Estimates for ideal, clean interfaces

{"formula": "Pt(111) on SrMoO3(110)", "xc": "surrogate r2SCAN+rVV10", "remark": "this method has passed no lab check, and failed one on pairs that react", "work of separation (WoS) [J m⁻²]": 2}
{"formula": "P63/mmc Zr2InN(0001) on Fm-3m TbAs(100)", "xc": "surrogate r2SCAN+rVV10", "work of interfacial separation [J m⁻²]": 2.6}